Neural-network predictions for known or invented materials (not simulated directly):

| compound | symmetry | method | incompressibility [GPa] |
|---|---|---|---|
| trigonal Ca₂Al₂Te₂S₃ | #164 | ML-r2SCAN meta-GGA | 23.4 |
| triclinic C₃₂H₃₆N₈O₂Tl₂ | #2 | ML-r2SCAN+rVV10 | 12.9 |
| K3Rb6AlCr3F21 | Fm-3m | ML-r2SCAN+U | 38.2 |
| monoclinic PbSn₃Se₄ | #11 | ML-r2SCAN+rVV10 | 31.4 |
| cubic SrCaIn₂Ir₄Pt₄ | #216 | ML-r2SCAN meta-GGA | 173 |
| orthorhombic Mg₂InO₂(BO₃) | #55 | ML-r2SCAN meta-GGA | 157 |
| monoclinic ZrAlAg₄F₁₁ | #5 | ML-r2SCAN meta-GGA | 54 |
| Au3Gd9O16 | P-1 | ML-r2SCAN+U+rVV10 | 132 |
| cubic SiB₂S₃ | #204 | ML-r2SCAN meta-GGA | 20.1 |
| monoclinic Hf₄Al₄Os₃Pd | #7 | ML-r2SCAN meta-GGA | 176 |
| triclinic Li₄BiInO₆ | #1 | ML-r2SCAN meta-GGA | 90 |
| orthorhombic Dy₈GaGe₄Au₃ | #25 | ML-r2SCAN meta-GGA | 82 |